Estimated by a model fitted to DFT

Compound  Method  Remark  Work of separation [J/m²]
PdGa (100) deposited on V3Si (100)  ML-predicted r2SCAN+rVV10  -  3.89
LaSe (100) deposited on B6P (10-11)  ML-predicted r2SCAN+rVV10  this method failed a lab check: work of separation  2.17
Rh (111) bonded to NiSi (210) (MnP structure)  ML-predicted r2SCAN+rVV10  this method has passed no lab check, and failed one on pairs that react  4.21
AuZn (110) deposited on BP (100)  ML-predicted r2SCAN+rVV10  this method failed a lab check: work of separation  2.07
AgCuS (010) deposited on ZnSe (100)  ML-predicted r2SCAN+rVV10  -  0.45
Pa-3 PdSb2(100) on Fm-3m LaSb(100)  ML-predicted r2SCAN+rVV10  -  1.18
ErSb (100) deposited on ZnRh2O4 (100)  ML-predicted r2SCAN+rVV10  this method failed a lab check: work of separation  3.16
Ag2F (01-11) deposited on Pd (111)  ML-predicted r2SCAN+rVV10  -  2.13
VTc (110) deposited on BaZnO2 (01-12)  ML-predicted r2SCAN+rVV10  this method failed a lab check: work of separation  2.12
Cmcm SrSn(001) on I4/mcm Cr5B3(112)  ML-predicted r2SCAN+rVV10  -  2.21
V2AlC (0001) deposited on Y5Ge3 (0001)  ML-predicted r2SCAN+rVV10  -  3.35
Cu6Sn5 (100) deposited on In2Se3 (10-10)  ML-predicted r2SCAN+rVV10  this method failed a lab check: work of separation  0.83
BeS (110) deposited on KLuS2 (0001)  ML-predicted r2SCAN+rVV10  -  0.24
BaMgF4 (010) deposited on orthorhombic CaSnO3 (010)  ML-predicted r2SCAN+rVV10  -  0.76
Amm2 BaTiO3(010) on Fm-3m NaCl(110)  ML-predicted r2SCAN+rVV10  -  0.95
Co2FeAl (100) deposited on Ni3Sn4 (001)  ML-predicted r2SCAN+rVV10  -  4.02
hexagonal YSi2 (11-20) deposited on VB2 (10-11)  ML-predicted r2SCAN+rVV10  -  2.15
Fm-3m VN(100) on Fm-3m TbTe(100)  ML-predicted r2SCAN+rVV10  -  1.04
Ta (111) deposited on InPS4 (100)  ML-predicted r2SCAN+rVV10  this method failed a lab check: work of separation  3.26
I4/mmm NbGa3(001) on Fd-3m HfW2(100)  ML-predicted r2SCAN+rVV10  -  4.55
P4/mmm BaNb4O6(001) on P4/mmm TiAl(101)  ML-predicted r2SCAN+rVV10  -  1.8
F-43m CdTe(100) on P42/mnm FeF2(001)  ML-predicted r2SCAN+rVV10  -  0.73
P4/nmm LaOF(101) on R-3m KPrO2(0001)  ML-predicted r2SCAN+rVV10  -  0.33
Pnma IrSi(011) on Im-3m Nb(110)  ML-predicted r2SCAN+rVV10  -  4.29
Im-3m W(110) on P42/mnm CoGa3(001)  ML-predicted r2SCAN+rVV10  -  3.95
Ti3AlC2 (0001) deposited on CdZnTe2 (100) [zincblende (110)]  ML-predicted r2SCAN+rVV10  this method failed a lab check: work of separation  2.3
P63/mmc Co(0001) on P63/mcm Y5Ge3(0001)  ML-predicted r2SCAN+rVV10  -  2.86
I-42m Cu2ZnGeSe4(101) on Fm-3m LiBr(100)  ML-predicted r2SCAN+rVV10  -  0.2
Ta (110) bonded to NiSi2 (111) (fluorite structure)  ML-predicted r2SCAN+rVV10  this method has passed no lab check, and failed one on pairs that react  3.84
Fm-3m LaH2(110) on F-43m NdPdBi(110)  ML-predicted r2SCAN+rVV10  this method failed a lab check: work of separation  1.43
P4/mmm TiAl(101) on P6222 TaGe2(10-11)  ML-predicted r2SCAN+rVV10  -  3.1
Bi2Te3 (0001) deposited on GeSe (001)  ML-predicted r2SCAN+rVV10  -  0.23